Machine-learned estimates follow: all values approximate what the named method would give, and none is a calculation or measurement. Some random noise has been added.

According to estimated HSE06, the complex binding energy (sum of the two neutral formation energies minus that of the neutral pair) for a single Mn interstitial with vanadium at an interstitial site as its nearest neighbour in Si3N4 equals about 2.5 eV.
Evaluating the binding energy (drop in energy from two distant neutral defects to one neutral pair) for the nearest-neighbour pair of N at a site normally held by O and substitutional vanadium on the La site in hexagonal La2O3 with estimated HSE06 gives about 4.2 eV.
The pairwise binding energy for a single Li atom replacing Si immediately neighbouring a vacant C site in 3C-SiC (remark: all defects neutral), according to estimated HSE06, is 4.13 eV.
We consider a complex of a single O vacancy and a single Ag atom replacing Cu at nearest-neighbour separation in cuprite Cu2O (remark: all defects neutral), for which the estimated HSE06 pairwise binding energy is 0.9 eV.
Turning to a defect pair in zinc-blende GaAs with S occupying one As site next to a single Pd interstitial, the estimated HSE06 association energy (energy released on pairing, with all species neutral) amounts to 0.58 eV.
For the neutral binding energy (referenced to the two isolated neutral defects, positive if pairing is favoured) for the C_i defect and substitutional Si on the P site in adjacent positions in the InP lattice, the estimated HSE06 value is 1.6 eV.
The neutral-state binding energy that estimated HSE06 assigns to a defect pair in LaAlO3 with Li occupying one La site next to the Ta interstitial is 9.2 eV.
For the association energy (energy released on pairing, with all species neutral) for a defect pair in wurtzite AlN with the Zn interstitial next to one Mg atom in place of a host Al atom, the estimated HSE06 value is 5.3 eV.
As for a complex of Ca occupying one Ti site and the Al_i defect at nearest-neighbour separation in anatase TiO2, the pair binding strength (energy by which the neutral pair lies below its separate neutral constituents) with estimated HSE06 comes out at 4.23 eV.
This section concerns one C atom in an interstitial position and one C atom in place of a host O atom on neighbouring sites in polar orthorhombic HfO2 (remark: all defects neutral), whose defect-pair binding energy in estimated HSE06 is 3.5 eV.
Here the defect-pair binding energy (all species neutral, positive for attraction) for monolayer WSe2 with the C-on-Se substitution sitting right next to Sb at a site normally held by Se is given by estimated HSE06 as 0.8 eV.
The estimated HSE06 result for the neutral-pair binding energy of the nearest-neighbour pair of O at an interstitial site and Co at a site normally held by Si in 4H-SiC is 1.5 eV.
For the pairwise binding energy of a pair of adjacent defects in bulk 2H-WSe2 comprising C at a site normally held by Se and one P atom in place of a host W atom (remark: all defects neutral), estimated HSE06 yields 1.2 eV.
